Approximate values from a learned model for real and hypothetical materials (not first-principles results):

ML-HSE06 run on Se-Sb-Si glass (14 at.% Sb and 8 at.% Si, balance Se) (remark: a learned potential made the glass) finished: predicted band gap (tail states excluded) = 1.87 eV
ML-r²SCAN+rVV10 with HSE06 band edges run on Pm-3m TlCl(110) on R-3c LaAlO3(01-12) finished: valence-band edge of the film above that of the substrate = 0.41 eV